{"compound": "Pt5Pb10Se12O18", "space_group": "#51", "method": "ML-HSE06 hybrid DFT", "predicted band gap [eV]": 1.0}
{"compound": "NaLiSO4", "space_group": "#159", "method": "ML-HSE06 hybrid DFT", "predicted band gap [eV]": 7.4}
{"compound": "TeCl2", "space_group": "#63", "method": "ML-HSE06 hybrid DFT", "predicted band gap [eV]": 0.8}
{"compound": "Na2MgV2O7", "space_group": "#113", "method": "ML-HSE06 hybrid DFT", "predicted band gap [eV]": 5.2}
{"compound": "Na2Mn4Te3O14", "space_group": "R3", "method": "ML-HSE06 hybrid DFT", "predicted band gap [eV]": 2.2}
{"compound": "Ta3NbPo4Ge4", "space_group": "#123", "method": "ML-HSE06 hybrid DFT", "predicted band gap [eV]": 0.0}
{"compound": "Al2VTe4", "space_group": "#65", "method": "an ML model of an optimally tuned hybrid with spin-orbit coupling", "predicted band gap [eV]": 1.2}
{"compound": "Mg3B6C8", "space_group": "#14", "method": "ML-HSE06 hybrid DFT", "predicted band gap [eV]": 1.5}
{"compound": "LaAsTe", "space_group": "#129", "method": "ML-HSE06 hybrid DFT", "predicted band gap [eV]": 0.0}
{"compound": "CsMoCl6", "space_group": "#15", "method": "ML-HSE06 hybrid DFT", "predicted band gap [eV]": 1.3}
{"compound": "Cs2MgTiSe2S2", "space_group": "#70", "method": "ML-HSE06 hybrid DFT", "predicted band gap [eV]": 3.0}
{"compound": "Ga14H8Te4S6", "space_group": "#9", "method": "ML-HSE06 hybrid DFT", "predicted band gap [eV]": 2.4}